Calculated results with some random noise added

approximate r2SCAN gives Sn migration by the vacancy mechanism in HfO2 in Pca21 (polar orthorhombic, on Hf's site, paired with a vacancy of Hf, charge -4) (remark: The r2SCAN search in the smaller supercell gave a path whose top lies 0.5 eV above this path's highest saddle in that same cell; The r2SCAN search in 96 sites also met a path whose top is at only about 2.2 eV) a migration barrier height along [0 0 1] of 2.7 eV.